Sc<sub>3</sub>Cu<sub>3</sub>In<sub>2</sub> (P6<sub>3</sub>/mcm) was studied in ML-r2SCAN, where its lowest plasmon equals 13.0 eV.
Ba<sub>5</sub>CaAu<sub>3</sub> (P2/m) was studied in ML-r2SCAN, where its lowest plasmon equals 5.3 eV.
Within ML-r2SCAN, La3PtIn3Sb2 (C2/m) is found to have a lowest plasmon of 12.5 eV.
VAuSb (P4/nmm) was studied in ML-r2SCAN+rVV10, where its lowest plasmon equals 15.0 eV.